Estimated by a model fitted to DFT

Compound & Functional & W_sep [J m⁻²] \\
\hline
P41212 SiO2(101) on R-3 MgPdF6(0001) & ML-predicted r²SCAN+rVV10 & 1.15 \\
Imm2 Cu2SnTe3(010) on P6222 NbGe2(0001) & ML-predicted r²SCAN+rVV10 & 1.29 \\
P-3m1 ZrTe2(0001) on Pm-3n Mo3Si(111) & ML-predicted r²SCAN+rVV10 & 1.81 \\
Zr(0001) on a ScPd3(111) substrate & ML-predicted r²SCAN+rVV10 & 3.92 \\